## manganese strontium fluoride (MnSrF6) (No. 225), (1 0 0) slab
ML-r2SCAN+U results
estimated gap at face: 3.29 eV

## Sr5GeP2 (C2/c), (110) surface
ML-r2SCAN+rVV10 results
estimated gap at face: 0.20 eV

## (0 0 1)-oriented CrO2F2 surface (No. 14)
ML-r2SCAN+rVV10 results
estimated gap at face: 2.87 eV

## (0 0 1)-oriented K2In2Al2As4O16(OH)2 surface (No. 2)
ML-DFT-r2SCAN results
estimated gap at face: 3.61 eV

## strontium selenide (SrSe) (No. 225), (1 0 0) slab
ML-r2SCAN+rVV10 results
estimated gap at face: 2.58 eV

## strontium dysprosium palladium oxide (SrDy2PdO5) (No. 127), (1 0 1) slab
ML-DFT-r2SCAN results
remark: 4f levels left out
estimated gap at face: 0.97 eV

## strontium vanadium oxide (SrV2O6) (No. 12), (0 0 1) slab
ML-r2SCAN+U results
estimated gap at face: 3.19 eV

## francium protactinium fluoride (Fr2PaF7) (No. 15), (1 0 -1) slab
ML-DFT-r2SCAN results
estimated gap at face: 4.54 eV